All results below come from a machine-learned surrogate that estimates what the named method would give; none is a calculation or measurement. Some random noise has been added.

For the neutral binding energy (referenced to the two isolated neutral defects, positive if pairing is favoured) for the 1NN complex of O substituting for Si with Y substituting for Ge in SiGe (F-43m), the ML-estimated HSE06 value is about 3.9 eV.
For a system consisting of GaP containing one Mn atom in place of a host Ga atom and a single Sb atom replacing P as nearest neighbours, the ML-estimated HSE06 neutral binding energy (referenced to the two isolated neutral defects, positive if pairing is favoured) is 0.68 eV.
The best-site segregation energy (interface minus semiconductor interior) for the P_Si substitutional defect where amorphous ErLaO3 meets Si(001) (remark: an idealized interface; a learned potential made the glass), according to ML-estimated r2SCAN, is -0.8 eV.
Going by ML-estimated r2SCAN, the interface segregation energy (referenced to the dopant inside the semiconductor, negative if the best interface site attracts it) for Se on a host lattice site at the interface between amorphous ScTaO4 and Si(001) (remark: an idealized interface; a learned potential made the glass) should be -2.5 eV.
In the case of the complex formed when interstitial Hf joins a vacancy with four S on neighbouring lattice sites in germanium, the trap binding energy (last interstitial only, all species neutral, positive if trapped) from ML-estimated HSE06 is 3.0 eV.
Method: ML-estimated HSE06; property: pair dissociation energy (energy needed to split the neutral pair into isolated neutral defects); structure: the Cr_i defect directly beside substitutional Sn on the In site in In2O3; value: -0.5 eV.
We consider a defect pair in La2O3 (P-3m1) with the Cl_i defect next to the N-on-O substitution, for which the ML-estimated HSE06 pair binding energy (neutral charge states, negative if unbound) is -0.14 eV.
[ML-estimated r2SCAN] The dopant segregation energy (best interface site relative to the semiconductor interior, negative if the interface is preferred) for S at an interstitial site at the interface that SiGe(110) forms with Ir2Si (remark: an idealized interface) is -2.3 eV.
System: germanium containing an extra Zn atom between lattice sites attached to a vacancy with two Zn on neighbouring lattice sites; functional: ML-estimated HSE06; trap binding energy (last interstitial only, all species neutral, positive if trapped): about 3.0 eV.
The ML-estimated r2SCAN prediction for the bulk-to-interface transfer energy (dopant energy at the best interface site minus that in the semiconductor) of a single S interstitial placed at the Ti2AlN (MAX phase)-on-Si(001) interface (remark: an idealized interface) is -2.0 eV.
Within ML-estimated r2SCAN, the segregation energy (dopant energy at the best interface site minus that inside the semiconductor) for Be on the Si sublattice at the plane of contact between Li and Si(001) (remark: an idealized interface) comes to about -2.2 eV.
At the ML-estimated r2SCAN+rVV10 level, the relaxed work of separation (impurity left on the energetically preferred surface) for the TiN(001)/NiSi2(110) (fluorite structure) interface after the addition of S at 9.8 atoms per nm² (remark: this method has passed no lab check, and failed one on pairs that react) is 1.84 J/m2.
ML-estimated r2SCAN puts the interface segregation energy (referenced to the dopant inside the semiconductor, negative if the best interface site attracts it) for an extra Co atom between lattice sites where YRh5 (relaxed from COD 1523668) meets Ge(111) (remark: an idealized interface) at about -2.10 eV.
With exchange and correlation described by ML-estimated HSE06, the pairwise binding energy for zinc-blende BAs with a single Pd interstitial sitting right next to substitutional C on the As site (remark: all defects neutral) is 2.6 eV.
The ML-estimated HSE06 functional places the interstitial trapping energy (energy before capture minus energy after, neutral charge states throughout) for the C_i defect added to a monovacancy with two In substituted in its first shell in silicon at about 4.7 eV.
In this work, the segregation energy (final minus initial energy as the dopant leaves the semiconductor interior for the best interface site) for the TiSi (FeB type)/SiGe(110) interface with one Be atom in place of a host Si atom (remark: an idealized interface) at the ML-estimated r2SCAN level is -1.1 eV.
